Rough figures, taken from calculations and perturbed at random

Calculations on the V_O defect with one Al atom in place of a host Ge atom as its nearest neighbour in rutile GeO2 (P42/mnm) with approximate HSE06 yield a transition level above valence band (+1/-1) of 2.81 eV. Calculations on the first-neighbour pair formed by Si substituting for Hf and Al on the Si sublattice in HfSiO4 (I41/amd) with approximate HSE06 (remark: Al_Si–Si_Hf can rearrange into a lower defect) yield a fixed-charge binding energy for Al_Si(0) + Si_Hf(0) → Al_Si–Si_Hf(0) of 1.02 eV.